Provenance: each value below was estimated by a machine-learned model emulating the named method, and none was calculated or measured. Some random noise has been added.

The ML-HSE06 number for the pair dissociation energy (energy needed to split the neutral pair into isolated neutral defects) of one Al atom in an interstitial position and a single Zn interstitial side by side in Si (Fd-3m) is about 1.0 eV.
Q: What is the ML-HSE06 trapping energy (energy released when the neutral cluster binds one more neutral interstitial) for an extra Cu atom between lattice sites attached to a dopant-vacancy complex of composition SnV in Si? A: about 3.0 eV.
In the case of a pair of adjacent defects in SiGe comprising Ni at an interstitial site and the Ag_i defect, the pair binding energy (neutral charge states, negative if unbound) from ML-HSE06 is 0.59 eV.
Property: defect-pair binding energy (all species neutral, positive for attraction); system: Cr at an interstitial site paired with an interstitial H atom at nearest-neighbour distance in SiGe, ordered as zinc blende (the real alloy is random); ML-HSE06 value: 1.57 eV.
For an interstitial N atom attached to a complex of one vacancy and three As on adjoining lattice sites in silicon, the ML-HSE06 trap binding energy (last interstitial only, all species neutral, positive if trapped) is 1.73 eV.
ML-HSE06 puts the complex binding energy (sum of the two neutral formation energies minus that of the neutral pair) for SiGe (F-43m) with a single B interstitial sitting right next to one B atom in place of a host Ge atom at 2.42 eV.
With ML-HSE06, the binding energy (drop in energy from two distant neutral defects to one neutral pair) for the Mg-on-Si substitution as a nearest neighbour of the Se_Si substitutional defect in silicon is 2.80 eV.
Result for the 1NN complex of a single Te atom replacing Si with substitutional Se on the Si site in Si (Fd-3m), ML-HSE06 level, neutral-pair binding energy: 2.0 eV.
In the ML-HSE06 description of the V_Si defect immediately neighbouring the Nb-on-Ge substitution in SiGe, ordered as zinc blende (the real alloy is random) (remark: all defects neutral), the pairwise binding energy is about 2.9 eV.
With exchange and correlation described by ML-HSE06, the cluster binding energy (isolated neutral vacancy and dopants minus the neutral cluster) for a vacancy with one Be and one C on neighbouring lattice sites in Ge (Fd-3m) is about 0.48 eV.
The short answer is that the ML-HSE06 overall binding energy for a vacancy decorated with three Si on adjacent substitutional sites in Ge (remark: all defects neutral) is about 0.3 eV.
Evaluating the trap binding energy (last interstitial only, all species neutral, positive if trapped) for an interstitial Cu atom trapped by a dopant-vacancy complex of composition Ga2V in silicon with ML-HSE06 gives 2.5 eV.
The binding energy (cost of moving the two defects far apart, all species neutral) obtained with ML-HSE06 for the first-neighbour pair formed by a single W interstitial and an interstitial Cu atom in SiGe is 0.5 eV.
When the Cl_i defect bound to a complex of one vacancy and four Se on adjoining lattice sites in Si is treated with ML-HSE06, the trap binding energy (last interstitial only, all species neutral, positive if trapped) is 1.24 eV.
The ML-HSE06 prediction for the stepwise interstitial binding energy of the complex formed when an extra C atom between lattice sites joins the vacancy-centred GaV cluster in Ge (Fd-3m) (remark: all defects neutral) is about 5.3 eV.
Checked the ML-HSE06 binding energy (separated minus paired, all defects neutral) for the Pt_Si substitutional defect next to La at a site normally held by Si in silicon and got about 1.8 eV.
The ML-HSE06 prediction for the incremental interstitial binding energy of the Ag_i defect attached to the vacancy-dopant cluster TeV in Ge (remark: all defects neutral) is 3.12 eV.
The ML-HSE06 functional places the neutral-state binding energy for a pair of adjacent defects in SiGe, ordered as zinc blende (the real alloy is random) comprising one Bi atom in place of a host Si atom and the Ru-on-Si substitution at 1.3 eV.
